According to ML-r2SCAN+rVV10, amorphous Zr82Pb18 oxide (remark: a learned potential made the glass) has a density of 6.0 g/cm³.
At the ML-r2SCAN+rVV10 level, amorphous Hf78Ti11Sc7Zr4 oxide (remark: a learned potential made the glass) shows a density of 8.5 g/cm³.
According to ML-r2SCAN+rVV10, amorphous Si89Al6La5 oxide (remark: a learned potential made the glass) has a density of 2.5 g/cm³.
At the ML-DFT-r2SCAN level, amorphous Co77P17Si6 (remark: a learned potential made the glass) shows a density of 8.0 g/cm³.
According to ML-r2SCAN+rVV10, amorphous tin hafnium oxide (Sn0.72Hf0.28O2) (remark: a learned potential made the glass) has a density of 7.3 g/cm³.
At the ML-r2SCAN+rVV10 level, amorphous boron yttrium aluminum oxide (B0.46Y0.43Al0.11O1.5) (remark: a learned potential made the glass) shows a density of 3.9 g/cm³.
At the ML-r2SCAN+rVV10 level, amorphous hafnium niobium aluminum silicon oxide (Nb/(Hf+Nb+Al+Si) = 0.26, Al/(Hf+Nb+Al+Si) = 0.24, Si/(Hf+Nb+Al+Si) = 0.15) (remark: a learned potential made the glass) shows a density of 5.6 g/cm³.
According to ML-r2SCAN+rVV10, amorphous lanthanum magnesium oxide (La0.91Mg0.09O1.455) (remark: a learned potential made the glass) has a density of 6.1 g/cm³.
At the ML-r2SCAN+rVV10 level, amorphous zirconium tellurium oxide (Zr0.72Te0.28O2) (remark: a learned potential made the glass) shows a density of 5.4 g/cm³.
At the ML-DFT-r2SCAN level, amorphous Ni-C-Co (9 at.% C and 5 at.% Co, balance Ni) (remark: a learned potential made the glass) shows a density of 8.8 g/cm³.
According to ML-r2SCAN+rVV10, amorphous In45Al26Ca22Zn7 oxide (remark: a learned potential made the glass) has a density of 5.0 g/cm³.
At the ML-r2SCAN+rVV10 level, amorphous Al52Ti43Ta5 oxide (remark: a learned potential made the glass) shows a density of 3.9 g/cm³.